Properties predicted by machine learning for possibly hypothetical materials (not calculations).

Within ML-r2SCAN, the (100) PbSn₂ surface (C2/m, #12) is found to have a surface energy of 0.39 J/m².
Within ML-r2SCAN+rVV10, the (100) Cs₈Th₂InI₇Br₁₀ surface (P1̄, #2) is found to have a surface energy of 0.17 J/m².
The (001) surface of La2AlScO6 (P21/c) was studied in ML-r2SCAN, where its surface energy equals 1.43 J/m².
Within ML-r2SCAN, the (10-10) surface of PrAu3Tl2 (P63/mmc) is found to have a surface energy of 0.58 J/m².